Properties predicted by machine learning for materials that may not exist (not simulated directly).

ML-r2SCAN gives tetragonal ScHfSi (#139) a ρ(300 K) of 56 uOhm cm. ML-r2SCAN+rVV10 predicts that an Au (111) coating on ThO2 (110) (remark: this method failed a lab check) has a W_sep of 0.81 J m⁻². ML-r2SCAN predicts that a Rh3Te2 contact to 4H-SiC (000-1) has a specific interfacial energy of 0.61 J m⁻². ML-r2SCAN gives a (0 0 1)-oriented tetragonal Ti17V12As4C2N3 surface (#115) a work function Φ of 3.28 eV. ML-r2SCAN+U gives monoclinic Mn2Hg2TeO9 (#12) a formation energy per atom of -1.22 eV atom⁻¹. ML-r2SCAN predicts that melt-quenched amorphous Ge–Si–S (32 at.% Ge, 34 at.% Si and 34 at.% S) (remark: a learned potential made the glass) has a static k value of 12.8. ML-r2SCAN+rVV10 gives amorphous Al12Te81S7 (remark: a learned potential made the glass) a mass density ρ_m of 5.26 g/cm3. ML-r2SCAN+rVV10 gives a (0 1 -1)-oriented triclinic IrV2O7 surface (#2) a work function Φ of 6.76 eV. ML-r2SCAN gives triclinic BaHf7O15 (#2) an effective mass (holes) of 4.8 mₑ. ML-r2SCAN+rVV10 predicts that ML MoSSe (Se side down)/Ir (111) has an unrelaxed interfacial cleavage energy of 1.17 J m⁻². ML-r2SCAN+U predicts that monoclinic H13C14N4ClO6 (#5) has a bulk modulus K of 14.7 GPa. ML-r2SCAN predicts that BaTi3Bi4Pt5 (I-42m) (at 300 K) has an isotopically pure lattice thermal conductivity of 2.99 W/(m K).